Predictions of a model fitted to DFT for known or invented materials (not simulated directly):

Within ML-r²SCAN+rVV10, a film of F-43m GaSb (110) on I-42d CuBS2 (101) (remark: this method failed a lab check) is found to have a work of interfacial separation of 0.78 J/m^2.
a film of Fm-3m MgSe (100) on P213 RuSi (100) was studied in ML-r²SCAN+rVV10 (remark: this method failed a lab check), where its work of interfacial separation equals 1.29 J/m^2.
a film of P4/mmm K2PdCl4 (001) on P-1 TiZrO4 (001) [baddeleyite (001)] was studied in ML-r²SCAN+rVV10 (remark: this method failed a lab check), where its work of interfacial separation equals 0.25 J/m^2.
Within ML-r²SCAN+rVV10, a film of P63/mmc Nb2GaC (10-10) on F-43m InP (110) (remark: this method failed a lab check) is found to have a work of interfacial separation of 1.18 J/m^2.